Crystal & Functional & Remark & φ$_{Bn}$ [eV] \\
\hline
tetragonal Ti$_{5}$Se$_{4}$ (100)/cubic CaF$_{2}$ (110) contact, coincidence cell 2 & ML-r2SCAN+rVV10 with HSE06 band edges & this method failed a lab check & 2.73 \\
trigonal Sc$_{2}$C (0001)/tetragonal AgGaTe$_{2}$ (101) contact & ML-r2SCAN+rVV10 with HSE06 band edges & this method failed a lab check & 0.29 \\
Fddd TiSi2(111) on Pnma Sb2Se3(100) & ML-r2SCAN+rVV10 with HSE06 band edges & this method failed a lab check & 0.40 \\
cubic LaSe (100)/tetragonal InGaSb$_{2}$ (001) [zincblende (100)] contact & ML-r2SCAN+rVV10 with HSE06 band edges & this method failed a lab check & -0.11 \\
cubic SmRh (100)/rhombohedral Bi$_{2}$Te$_{3}$ (0001) contact & ML-r2SCAN+rVV10 with HSE06 band edges & this method failed a lab check; 4f levels left out & -0.49 \\
trigonal SiTe$_{2}$ (0001)/rhombohedral ZnPtF$_{6}$ (01-12) contact & ML-r2SCAN+rVV10 with HSE06 band edges & this method failed a lab check & 0.50 \\
cubic Ag (110)/cubic Gd$_{2}$Ti$_{2}$O$_{7}$ (110) contact, coincidence cell 2 & ML-r2SCAN+rVV10 with HSE06 band edges & this method failed a lab check; 4f levels left out & 0.83 \\
orthorhombic Pt$_{3}$Ge$_{2}$ (001)/trigonal Te (10-10) contact & ML-r2SCAN+rVV10 with HSE06 band edges & this method failed a lab check & 0.32 \\
cubic Ni$_{3}$Si (100)/trigonal CdAs$_{2}$O$_{6}$ (10-12) contact & ML-r2SCAN+rVV10 with HSE06 band edges & this method failed a lab check & 0.49 \\
Pm-3n Nb3Pt(110) on Fm-3m MgSe(100), fit 2 & ML-r2SCAN+rVV10 with HSE06 band edges & this method failed a lab check & 0.28 \\
hexagonal Os (10-10)/tetragonal InGaAs$_{2}$ (100) [zincblende (110)] contact & ML-r2SCAN+rVV10 with HSE06 band edges & this method failed a lab check & -0.18 \\
cubic Nb (100)/tetragonal CaMoO$_{4}$ (101) contact & ML-r2SCAN+rVV10 with HSE06 band edges & this method failed a lab check & 0.40 \\
monoclinic Nb$_{6}$C$_{5}$ (11-1)/cubic Si (100) contact & ML-r2SCAN+rVV10 with HSE06 band edges & this method failed a lab check & 0.51 \\
hexagonal YSi$_{2}$ (10-10)/orthorhombic CoAsS (010) contact & ML-r2SCAN+rVV10 with HSE06 band edges & this method failed a lab check & 0.76 \\
cubic RuAl (110)/cubic AlP (110) contact & ML-r2SCAN+rVV10 with HSE06 band edges & this method failed a lab check & 0.60 \\
cubic HoS (100)/triclinic HfZrO$_{4}$ (001) [baddeleyite (001)] contact & ML-r2SCAN+rVV10 with HSE06 band edges & this method failed a lab check; 4f levels left out & 0.59 \\